Learned estimates of DFT results for known or invented materials:

We ran ML-r2SCAN+rVV10 on a (0 1 0) slab of IrScBiO₆ (space group Pna2₁) and found that its ionization potential is 6.1 eV. When a (2 0 1̄) slab of SnSr₃O₄ (space group Cm) is calculated with ML-DFT (r2SCAN), the ionization potential is 3.9 eV. When the (111) surface of ZnZrN2 (space group P2/c) is calculated with ML-DFT (r2SCAN), the ionization potential is 4.5 eV. We ran ML-DFT (r2SCAN) on a (1 0 3) slab of Ta₂PbTl₂O₇ (space group I4/mmm) and found that its ionization potential is 5.5 eV. When a (1 0 1̄) slab of MgTbTe₃ (space group P1) is calculated with ML-DFT (r2SCAN) (remark: 4f levels left out), the ionization potential is 5.2 eV. When the (010) surface of LaZr2Mn2At13Br2 (space group Cm) is calculated with ML-r2SCAN+rVV10, the ionization potential is 5.9 eV. When a (1 1 0) slab of SbV₃O₁₀ (space group I4/mmm) is calculated with ML-r2SCAN+rVV10, the ionization potential is 7.9 eV. When a (1 0 2̄) slab of ZrTmCsSe₄ (space group P1̄) is calculated with ML-r2SCAN+rVV10 (remark: 4f levels left out), the ionization potential is 4.8 eV. We ran ML-DFT (r2SCAN) on a (1 1 1) slab of BiAgBa₂ (space group Fm3̄m) and found that its ionization potential is 2.5 eV. We ran ML-r2SCAN+rVV10 on a (101̄0) slab of Mg₃Sr₂S₅ (space group P3) and found that its ionization potential is 5.0 eV. We ran ML-DFT (r2SCAN) on a (3 3 1) slab of rock salt LiF and found that its ionization potential is 8.1 eV. When a (1 0 1̄) slab of Tl₆Cs₉Sb₁₀Cl₂₇F₁₈ (space group P2₁) is calculated with ML-DFT (r2SCAN), the ionization potential is 5.9 eV. We ran ML-r2SCAN+rVV10 on a (0 0 1) slab of LiKS (space group P4/nmm) and found that its ionization potential is 2.8 eV. When a (0 0 1) slab of PuNa₂S₃ (space group C2/m) is calculated with ML-DFT (r2SCAN), the ionization potential is 4.0 eV. We ran ML-r2SCAN+rVV10 on a (101̄0) slab of Ca₃SbN (space group P6₃/mmc) and found that its ionization potential is 3.6 eV. When a (101̄1) slab of Hf₂LiN₃ (space group P6₃/mmc) is calculated with ML-DFT (r2SCAN), the ionization potential is 4.4 eV. We ran ML-DFT (r2SCAN) on the (001) surface of Ba2CoN2 (space group C2/m) and found that its ionization potential is 1.6 eV. When a (101̄4) slab of InY₂NaS₄ (space group R3̄m) is calculated with ML-DFT (r2SCAN), the ionization potential is 4.5 eV. We ran ML-DFT (r2SCAN) on a (1 1 0) slab of SnNa₂Se₃ (space group Cmce) and found that its ionization potential is 5.4 eV. When a (1 1 2) slab of CaRaSiO₄ (space group Pnma) is calculated with ML-DFT (r2SCAN), the ionization potential is 5.2 eV. When a (1 0 0) slab of SnBaSr (space group Pnma) is calculated with ML-r2SCAN+rVV10, the ionization potential is 2.1 eV. We ran ML-DFT (r2SCAN) on a (0 1 0) slab of SrCuS₂O₈ (space group P1̄) and found that its ionization potential is 7.4 eV. We ran ML-DFT (r2SCAN) on a (1 1 0) slab of Cu₅CsS₃ (space group Pmma) and found that its ionization potential is 3.5 eV. When the (0001) surface of YMg3AsP2 (space group R-3m) is calculated with ML-r2SCAN+rVV10, the ionization potential is 3.9 eV.